However they are worded, all statements below give machine-learned estimates of the named method's results, not calculations or measurements. Some random noise has been added.

Density functional theory with ML-predicted r2SCAN puts the segregation energy for the Na interstitial at the interface that Si(001) forms with Nb3Sn (remark: an idealized interface) at about -1.9 eV.
ML-predicted HSE06 puts the association energy (energy released on pairing, with all species neutral) for one Na atom in an interstitial position paired with Sb on the As sublattice at nearest-neighbour distance in GaAs at 0.5 eV.
The value we adopt for the ML-predicted r2SCAN+rVV10 relaxed work of separation (impurity left on the energetically preferred surface) of Zn(0001) bonded to rhombohedral trifluoride-type AlF3(01-12) with 10.4 atoms of Mn per square nanometre in between (remark: this method failed a lab check: a work of adhesion's change between two substrates) is 0.30 J/m².
Modelling the 1NN complex of the Al_B substitutional defect with an interstitial Zn atom in cubic BN with ML-predicted HSE06, one finds that the pair binding energy (energy of the isolated neutral defects minus that of the neutral pair) is about 0.99 eV.
For the overall binding energy for the MgAs3V complex in germanium (remark: all defects neutral), the ML-predicted HSE06 value is 6.4 eV.
The ML-predicted HSE06 data give the pairwise binding energy for the nearest-neighbour pair of interstitial S and the Sc_i defect in diamond (remark: all defects neutral) as about 6.0 eV.
According to ML-predicted HSE06, the defect binding energy (pair and separate parts all uncharged, positive means bound) for a complex of Sn substituting for In and an extra Cu atom between lattice sites at nearest-neighbour separation in InGaAs2 equals 0.0 eV.
As for an extra Hf atom between lattice sites at the interface of Si(111) with an overlayer of Ir (remark: an idealized interface), the dopant segregation energy (positive if the dopant prefers the semiconductor interior to every interface site) with ML-predicted r2SCAN comes out at -3.41 eV.
The short answer is that the ML-predicted r2SCAN segregation energy for the Sn_Si substitutional defect at the junction of ScIr (relaxed from COD 1537629) and Si(110) (remark: an idealized interface) is about -0.34 eV.
